# Predictions of a model fitted to DFT for known or invented materials

[ML-r2SCAN] YCoNb₂N₄ [Cmcm]: resistivity × MFP, worst axis = 183 ×10⁻¹⁶ Ω m²
[ML-r2SCAN] ZrTi2Co9 [R-3m]: resistivity × MFP, worst axis = 16 ×10⁻¹⁶ Ω m²
[ML-r2SCAN] NiSc5S8 [P-1]: resistivity × MFP, worst axis = 193 ×10⁻¹⁶ Ω m²
[ML-r2SCAN] SrMg₃Ga₂ [P6/mmm]: resistivity × MFP, worst axis = 23 ×10⁻¹⁶ Ω m²
[ML-r2SCAN] Sc₂ZnCu₃ [Cmcm]: resistivity × MFP, worst axis = 17 ×10⁻¹⁶ Ω m²
[ML-r2SCAN+rVV10] Ag2MgAlSe4 [I-4]: resistivity × MFP, worst axis = 40 ×10⁻¹⁶ Ω m²
[ML-r2SCAN] ZnIn₂ [Cmmm]: resistivity × MFP, worst axis = 9 ×10⁻¹⁶ Ω m²
[ML-r2SCAN] TiZr₂Mo [P4/mmm]: resistivity × MFP, worst axis = 11 ×10⁻¹⁶ Ω m²
[ML-r2SCAN+rVV10] GdZnGaAs [I4/mmm]: resistivity × MFP, worst axis = 51 ×10⁻¹⁶ Ω m²
[ML-r2SCAN+rVV10] Ba8Sb5Se [I-4]: resistivity × MFP, worst axis = 66 ×10⁻¹⁶ Ω m²
[ML-r2SCAN] Sc₅Mo₆Al [P4/mmm]: resistivity × MFP, worst axis = 23 ×10⁻¹⁶ Ω m²
[ML-r2SCAN] Sr₂Mo₄GaSn₃ [P4̄m2]: resistivity × MFP, worst axis = 80 ×10⁻¹⁶ Ω m²
[ML-r2SCAN] Pt₂AlIn [P2₁/m]: resistivity × MFP, worst axis = 20 ×10⁻¹⁶ Ω m²
[ML-r2SCAN] La2AlFe9 [R-3m]: resistivity × MFP, worst axis = 25 ×10⁻¹⁶ Ω m²
[ML-r2SCAN] AgGa₇Al₂ [I4/mmm]: resistivity × MFP, worst axis = 14 ×10⁻¹⁶ Ω m²
[ML-r2SCAN] Ca3Ag2Sn9 [Immm]: resistivity × MFP, worst axis = 29 ×10⁻¹⁶ Ω m²
[ML-r2SCAN] Sc₃NiZn₂Al₃ [P6̄2m]: resistivity × MFP, worst axis = 21 ×10⁻¹⁶ Ω m²
[ML-r2SCAN+rVV10] iron ditelluride (FeTe₂) [Cmc2₁]: resistivity × MFP, worst axis = 95 ×10⁻¹⁶ Ω m²
[ML-r2SCAN] La₃IrRh₁₀ [Pmmm]: resistivity × MFP, worst axis = 17 ×10⁻¹⁶ Ω m²
[ML-r2SCAN] NbTi [Pbcm]: resistivity × MFP, worst axis = 21 ×10⁻¹⁶ Ω m²
[ML-r2SCAN] Nb₃Mo₂Rh [Cmmm]: resistivity × MFP, worst axis = 16 ×10⁻¹⁶ Ω m²
[ML-r2SCAN] BaLaCu2Ru [Pnc2]: resistivity × MFP, worst axis = 36 ×10⁻¹⁶ Ω m²
[ML-r2SCAN] HfMn₄Ni [P4/mmm]: resistivity × MFP, worst axis = 35 ×10⁻¹⁶ Ω m²
[ML-r2SCAN] MnAl₁₄Mo₃Pt₇ [C2/m]: resistivity × MFP, worst axis = 62 ×10⁻¹⁶ Ω m²